{"formula": "GaSiO3", "sg": "P-31m", "xc": "ML-r²SCAN+rVV10, averaged at 300 K", "average hole effective mass [m0]": 0.82}
{"formula": "Ge8H6SN2O", "sg": "C2/m, monoclinic", "xc": "ML-r²SCAN+rVV10", "effective mass of a hole (m*_h) [m0]": 1.06}
{"formula": "Ga2SeS5", "sg": "P1, triclinic", "xc": "ML-r²SCAN+rVV10, without spin-orbit coupling, averaged at 300 K, over all directions", "average hole effective mass [m0]": 1.89}
{"formula": "C12H14N2S6", "sg": "P-1, triclinic", "xc": "ML-r²SCAN+rVV10", "effective mass of a hole (m*_h) [m0]": 4.4}
{"formula": "Ba2TlGaS5", "sg": "Cmc21, orthorhombic", "xc": "ML-r²SCAN+rVV10", "effective mass of a hole (m*_h) [m0]": 1.62}
{"formula": "Y2Pd2Pb2Cl15", "sg": "P21/c, monoclinic", "xc": "ML-r²SCAN+rVV10", "effective mass of a hole (m*_h) [m0]": 6.7}
{"formula": "Sc2TaH16C2N", "sg": "Aea2, orthorhombic", "xc": "ML-r²SCAN+rVV10", "effective mass of a hole (m*_h) [m0]": 1.44}
{"formula": "Mg4Te3Se", "sg": "P-4m2, tetragonal", "xc": "ML-r2SCAN", "effective mass of a hole (m*_h) [m0]": 1.04}